| Formula | Symmetry | System | Theory | Remark | Ionization potential [eV] |
|---|---|---|---|---|---|
| TiAs₂Se₆(010) slab | No. 43 | - | ML-r2SCAN | - | 5.8 |
| cobalt blue (CoAl₂O₄) | - | (100) facet | ML-r2SCAN+U+rVV10 | - | 5.3 |
| ErZrTaO₆(110) slab | No. 102 | - | ML-r2SCAN | 4f levels left out | 7.3 |
| MgInAlS₄(100) slab | No. 82 | - | ML-r2SCAN | - | 6.7 |
| HfPb2S6 | P-31m | (0001) surface | ML-r2SCAN+rVV10 | - | 6.9 |
| NiS₆F₂(001) slab | No. 12 | - | ML-r2SCAN+rVV10 | - | 6.0 |
| Co₂V₃O₈(311̄) slab | No. 12 | - | ML-r2SCAN+rVV10 | - | 5.3 |
| Ni₁₃Ga₂O₁₆(201) slab | No. 12 | - | ML-r2SCAN | - | 4.8 |
| La₃At₂ClO₃(112̄6) slab | No. 166 | - | ML-r2SCAN+rVV10 | - | 5.0 |
| BiTc4C14O14I3 | P-1 | (010) surface | ML-r2SCAN+rVV10 | - | 6.1 |
| ordered GdOI₀.₅Cl₀.₅(111) slab | No. 99 | - | ML-r2SCAN | - | 5.8 |
| LaAgO₂(111) slab | No. 15 | - | ML-r2SCAN+U+rVV10 | - | 4.8 |